- Pr7Zn14Ga14Si2Ni3 in I4/mmm: ML-DFT-r2SCAN ΔEf -0.51 eV/atom